Surrogate-model predictions

Crystal & Functional & Remark & Result \\
\hline
film of hexagonal Ti(101̄1) on antifluorite Ir₂P(100) & ML-r2SCAN+rVV10 & - & work of interfacial separation 7.47 J/m^2 \\
film of tetragonal TaMoN(001) on cubic CsAu(100) & ML-r2SCAN+rVV10 & this method failed a lab check: work of separation & work of interfacial separation 0.9 J/m^2 \\
film of monoclinic La₂Si₂O₇(001) on orthorhombic CaZrO₃(010) & ML-r2SCAN+rVV10 & - & work of interfacial separation 1.32 J/m^2 \\
film of orthorhombic Ta₅B₆(010) on cubic MgAu(111) & ML-r2SCAN+rVV10 & - & work of interfacial separation 2.9 J/m^2 \\
film of cubic Mo₃Ge(110) on trigonal SiO₂(011̄1) & ML-r2SCAN+rVV10 & this method failed a lab check: work of separation & work of interfacial separation 2.59 J/m^2 \\
film of face-centered cubic Pt(110) on hexagonal NbN(101̄1) & ML-r2SCAN+rVV10 & - & work of interfacial separation 4.82 J/m^2 \\
film of hexagonal Nb₅N₆(0001) on hexagonal YCu₅(0001) & ML-r2SCAN+rVV10 & - & work of interfacial separation 2.7 J/m^2 \\
interface between Ni(001) and ruthenium diboride-structured RuB₂(210) & ML-r2SCAN+rVV10 & this method has passed no lab check, and failed one on pairs that react & work of separation (WoS) 4.1 J/m^2 \\
Pm-3n Mo3Ga(100) on R-3m Sr2NI(0001) & ML-r2SCAN+rVV10 & this method failed a lab check: work of separation & work of interfacial separation 0.59 J/m^2 \\
film of cubic Ir(111) on rhombohedral Te₄O₉(0001) & ML-r2SCAN+rVV10 & this method failed a lab check: work of separation & work of interfacial separation 1.29 J/m^2 \\
Pm-3m ScPd3(100) on P-6m2 WC(10-10) & ML-r2SCAN+rVV10 & - & work of interfacial separation 4.59 J/m^2 \\
film of B2 TbZn(111) on tetragonal TiGa₃(101) & ML-r2SCAN+rVV10 & - & work of interfacial separation 2.93 J/m^2 \\
I4/mmm Sr3Ti2O7(001) on Pmn21 Cu2CdSiSe4(010) & ML-r2SCAN+rVV10 & - & work of interfacial separation 0.41 J/m^2 \\
film of cubic LiCl(100) on monoclinic SrBi₂O₄(100) & ML-r2SCAN+rVV10 & - & work of interfacial separation 0.3 J/m^2 \\
Sr(111) on CaWO4(001) (scheelite structure) & ML-r2SCAN+rVV10 & this method failed a lab check: a work of adhesion's change between two substrates & work of separation (WoS) 1.09 J/m^2 \\
P6/mmm NbB2(0001) on I4/mmm Pt2Si(101) & ML-r2SCAN+rVV10 & - & work of interfacial separation 4.28 J/m^2 \\
film of orthorhombic ZrTe₅(010) on tetragonal Hf₂Si(101) & ML-r2SCAN+rVV10 & - & work of interfacial separation 1.38 J/m^2 \\
film of A15 Nb₃Au(100) on cubic Li₂Se(111) & ML-r2SCAN+rVV10 & this method failed a lab check: work of separation & work of interfacial separation 1.2 J/m^2 \\
film of monoclinic Ni₃Sn₄(001) on tetragonal BaNb₄O₆(100) & ML-r2SCAN+rVV10 & - & work of interfacial separation 2.01 J/m^2 \\
film of tetragonal AgInS₂(110) on orthorhombic Sc₂Te₃(001) & ML-r2SCAN+rVV10 & - & work of interfacial separation 1.01 J/m^2 \\
F-43m GaSb(111)A on F-43m InP(111)B & ML-r2SCAN+rVV10 & - & work of interfacial separation 1.98 J/m^2 \\
Pb(001) on HfSi(111) (FeB structure) & ML-r2SCAN+rVV10 & this method has passed no lab check, and failed one on pairs that react & work of separation (WoS) 1.36 J/m^2 \\
film of hexagonal Ti(101̄1) on cubic FeRh(110) & ML-r2SCAN+rVV10 & - & work of interfacial separation 4.39 J/m^2 \\
Pm-3m TiTc(110) on P6/mmm NbAu2(10-10) & ML-r2SCAN+rVV10 & - & work of interfacial separation 4.72 J/m^2 \\